Estimates from a network trained on simulations for real and hypothetical materials (not calculations).

* PtTe16S7O56 (space group Pm): ML-HSE ε∞ 3.81
* monoclinic Ta2Se3(10-1) on cubic ZnSe(111)B, coincidence cell 4: ML-r2SCAN+rVV10 with HSE06 band edges (remark: this method failed a lab check) Schottky barrier to the conduction band 1.51 eV
* Cd1 Cu2 Ge1 S1 Se3 (space group Cm), point defect Li_Cd: ML-r2SCAN with HSE06 band edges (remark: further charges may be stable) acceptor ionization energy (0/1−) 0.03 eV
* LaY4Pd5 (space group P4/mmm), (101) surface: ML-r²SCAN WF 3.07 eV
* ZnCoF4 (zinc cobalt fluoride) (space group C2/c): ML-r2SCAN+U mh 19.4 m_e
* melt-quenched amorphous Fe74La14P12: ML-r²SCAN (remark: a learned potential made the glass; the modulus is about 15% above a fully relaxed glass's) Young's modulus 92 GPa
* TaAlFe8Mo6 (space group Cmmm): ML-LDA shear elastic modulus 115 GPa
* body-centered cubic V(110) on cubic SrO(100): ML-r2SCAN+rVV10 with HSE06 band edges (remark: this method failed a lab check) Schottky barrier to the conduction band 0.48 eV
* DyLu2Fe3S12 (dysprosium lutetium iron sulfide) (space group P-1): ML-HSE (remark: 4f levels left out) estimated Eg 1.14 eV
* R-3m Th3N4(0001) on P63/mmc Tm(0001): ML-r2SCAN+rVV10 (remark: this method failed a lab check) W_sep 2.57 J/m2
* Pt2Sn3 on 6H-SiC(000-1): ML-r2SCAN with HSE06 band edges (remark: this method failed a lab check) Schottky barrier to the conduction band 1.05 eV
* Cl2 Cs2 I4 Sn1 (space group I4/mmm): ML-r²SCAN average LTC at 300 K excluding isotope scattering, from r2SCAN Boltzmann transport calculations 0.36 W/mK
* amorphous In81Sn12Ga7 oxide: ML-r2SCAN+rVV10 (remark: a learned potential made the glass) density 6.77 g/cm^3
* TiVCrRh3 (space group Cmmm): ML-HSE estimated Eg 0.00 eV
* VPdF6 (vanadium palladium fluoride) (space group R3): ML-r2SCAN+U and HSE06 static k value 7.0
* κ-AlF3: ML-r2SCAN and HSE06 static k value 4.67